In place of calculations or measurements, all entries below give a machine-learned model's estimate of what the named method would yield. Some random noise has been added.

Note that the ML-estimated r²SCAN relaxed interfacial work of separation for the Bi (0001)/B-terminated W2B (001) boundary decorated with sulfur at a coverage of 2.43 ML (remark: not checked against measurements) is 0.27 J/m².
With the ML-estimated r²SCAN functional, the interfacial work of separation for a film of Al (111) on Al-terminated AlB2 (0001) with hydrogen at 1/2 monolayer coverage at the interface (remark: not checked against measurements) works out to about 1.07 J/m².
The short answer is that the ML-estimated r2SCAN+rVV10 relaxed separation energy per unit area for CaF2 (110) covered first with aluminum impurities at 8.4e14 cm⁻² and then with RuAl (110) (remark: this method failed a lab check: a work of adhesion's change between two substrates) is 0.6 J/m².
With the ML-estimated r²SCAN functional, the work of separation (relaxed, with the impurity staying on whichever surface gives the lower energy) for Rh (111) on Si-terminated La2SiO5 (010) with oxygen impurities at 4.8e14 cm⁻² where the two meet (remark: not checked against measurements) works out to 0.9 J/m².
What does ML-estimated r2SCAN+rVV10 give for the film-substrate work of separation (including relaxation, with the impurity remaining on the surface where it is more stable) of a layer of In (101) on a substrate of Al-terminated LiAlO2 (101) with 14.4 atoms/nm² of fluorine sandwiched between them (remark: this method failed a lab check: a work of adhesion's change between two substrates)? 1.8 J/m².
Result for an interface holding an amount of sulfur equivalent to 0.40 ML between CuAu (101) and tetragonal zirconia-structured ZrO2 (001) (remark: this method failed a lab check: a work of adhesion's change between two substrates), ML-estimated r2SCAN+rVV10 level, work of separation (relaxed separated slabs minus the joined interface, per unit area, with the impurity on its preferred side): 0.5 J/m².
ML-estimated r²SCAN puts the relaxed interfacial work of separation for an overlayer of Os (0001) on rutile-structured TiO2 (100) with a sheet density of 5.9e14 boron atoms per cm² at the buried interface (remark: not checked against measurements) at about 1.5 J/m².
Modelling Sb (0001) on WO2 (111) with a sheet density of 1.1e15 oxygen atoms per cm² between them (remark: this method has passed no lab check, and failed one on pairs that react) with ML-estimated r2SCAN+rVV10, one finds that the relaxed separation energy per unit area is 0.46 J/m².
The ML-estimated r2SCAN+rVV10 prediction for the relaxed work of separation of CoAl (110) on LiAlO2 (100) with 4.2 carbon atoms per square nanometre trapped beneath the film (remark: this method failed a lab check: a work of adhesion's change between two substrates) is 0.5 J/m².
The ML-estimated r²SCAN value of the relaxed interfacial work of separation for the interface between Ir (111) and SrF2 (110) containing 11.7 chlorine atoms per square nanometre (remark: not checked against measurements) is 0.2 J/m².
The ML-estimated r2SCAN+rVV10 functional places the relaxed work of adhesion for the Ag (001)/Ru-terminated RuSi (111) stack with 6.0 atoms of silicon per square nanometre between the layers (remark: this method has passed no lab check, and failed one on pairs that react) at about 1.96 J/m².
For a system consisting of Rh (111) deposited over 1.0e15 sulfur atoms per square centimetre on rutile-structured TiO2 (101) (remark: this method failed a lab check: a work of adhesion's change between two substrates), the ML-estimated r2SCAN+rVV10 relaxed work of separation is 0.5 J/m².
The film-substrate work of separation (including relaxation, with the impurity remaining on the surface where it is more stable) that ML-estimated r²SCAN assigns to Tl (0001)/W2C (111) with fluorine at a coverage of 1.14 ML between film and substrate (remark: not checked against measurements) is 0.8 J/m².
The relaxed film-substrate work of separation for W-terminated W2B (001) covered first with 3.2e14 atoms/cm² of chlorine and then with Pd (001) (remark: not checked against measurements), according to ML-estimated r²SCAN, is 2.31 J/m².
